# Estimates from a network trained on simulations

[ML-r²SCAN] Ru3Be on amorphous SiO2 (remark: a learned potential made the glass): unrelaxed work of separation = 1.24 J/m²
[ML-r²SCAN+U] Ca₆HgMn₄O₂₄Ti₆ (Cm, #8), evaluated at temperature T = 300 K: isotopically pure lattice thermal conductivity = 2.55 W/(m K)
[ML-r²SCAN+rVV10] C₁₈H₂₀N₄O₄ (P1, #1): predicted band gap = 2.98 eV
[ML-r²SCAN] Al₃MgN₅Si (P2₁, #4): static permittivity = 8.2
[ML-r²SCAN] Er₂Ga₃Hf₄N₃ (Cmcm, #63): shear modulus = 100 GPa
[ML-r²SCAN] AlHf₆Sc₅ (Immm, #71): plasma frequency = 2.40 eV
[ML-RPBE] AlNi₄Zn₃(110) (Im3̄m, #229): adsorption energy of CO by RPBE = -1.30 eV
[ML-r²SCAN] Hf₃Ru₂(110) (P4/mmm, #123): surface energy = 2.21 J/m2